# ML estimates

crystal; symmetry; system; theory; remark; result
triclinic LuMnVF₉; P1̄; -; ML-r²SCAN+U and HSE06; -; static relative permittivity 7.3
NbO on AlGaSb2(001); -; -; ML-r²SCAN with HSE06 band edges; this method failed a lab check; n-SBH 0.66 eV
triclinic BaPb₃Bi₂Cr₂O₁₂; P1; -; ML-r²SCAN+U; -; estimated band-gap energy 0.33 eV
orthorhombic BeSe (beryllium selenide); Pnma; Se vacancy diffusion, ion charge: -2, path: the easiest; ML-HSE06 on a learned potential's paths; -; diffusion energy barrier 1.72 eV
KNb2O6; P42/mnm; -; ML-r²SCAN0; -; estimated band-gap energy 0.88 eV
LiFe5O8; P4332; -; ML-r²SCAN+U; without LO-TO splitting; highest-frequency Γ mode without LO–TO splitting 696 cm^-1
Al0.9375Ga0.0625As0.5Sb0.5/Al0.75Ga0.25Sb on InP(110); -; -; ML-HSE06 with spin–orbit coupling; this method failed a lab check; valence-band edge of Al₀.₉₃₇₅Ga₀.₀₆₂₅As₀.₅Sb₀.₅ above that of Al₀.₇₅Ga₀.₂₅Sb -0.63 eV
orthorhombic Zn₃CrN₄(010) surface; Pmn2₁; from the bulk band edges; ML-r2SCAN meta-GGA; -; ionization energy 5.42 eV
MgHgCd2S4; I-42m; Sm on Hg's site; ML-r²SCAN with HSE06 band edges; "further charges may be stable; 4f levels left out"; (0/+1) defect level above the top of the valence band 2.18 eV
tetragonal Li₁₀Ca₂Mg₃Pt₅O₂₀; P4/n; at a temperature of 300 K; ML-r2SCAN meta-GGA; -; κL (isotopically pure) 4.9 W m⁻¹ K⁻¹
RbDyS2; R-3m; at 300 K; ML-r²SCAN+rVV10; -; κL (isotopically pure) 4.6 W m⁻¹ K⁻¹
orthorhombic MgAlAuRh; Pmmm; -; ML-r2SCAN meta-GGA; -; bare plasma frequency ωpl 6.48 eV
tetragonal Mg₃Rh₂; P4/mbm; -; ML-r2SCAN meta-GGA; -; shear elastic modulus 44.6 GPa
monoclinic AlNbO₄ (aluminum niobate); C2/c; missing Nb atom; ML-HSE06 hybrid DFT; further charges may be stable; (−1/0) defect level above the top of the valence band 2.12 eV
monoclinic BeAl₄O₇(100) surface; C2/c; from the bulk band edges; ML-HSE06 hybrid DFT; -; ionization energy 8.70 eV
Pt₇Cu–6H-SiC(0001) interface; -; -; ML-r2SCAN meta-GGA; -; interfacial energy per unit area (γ_int) -0.77 J m-2
La₀.₅Y₀.₅ScO₃/NaNb₀.₅Sb₀.₅O₃ heterojunction, (001) orientation, at the in-plane lattice constant of La₀.₅Y₀.₅ScO₃; -; -; an ML model of a dielectric-dependent hybrid with spin–orbit coupling; this method failed a lab check; valence-band edge of La₀.₅Y₀.₅ScO₃ above that of NaNb₀.₅Sb₀.₅O₃ 0.22 eV
Ba2RhBi6; P-3m1; -; ML-r²SCAN+rVV10; -; formation enthalpy -0.52 eV atom⁻¹
rhombohedral SrSc₂HfO₆; R3; -; ML-r2SCAN meta-GGA; -; static relative permittivity 18.6
triclinic RhTaMoO₇; P1̄; neutral missing O atom, O-rich conditions; ML-r2SCAN meta-GGA; -; energy of formation 3.25 eV
monoclinic CsScHf₃Ti₈N₁₆; Cm; -; ML-r2SCAN meta-GGA; -; shear elastic modulus 44.7 GPa
rhombohedral CaAuZn₄Ge₂(101̄1) surface; R3̄m; -; ML-r2SCAN meta-GGA; -; surface energy 0.78 J m-2
YB₂–AlAs(001) interface; -; -; ML-r²SCAN with HSE06 band edges; this method failed a lab check; n-SBH 0.66 eV
monoclinic TaO₂F (tantalum dioxyfluoride); Cc; -; ML-r2SCAN meta-GGA; -; static relative permittivity 44.9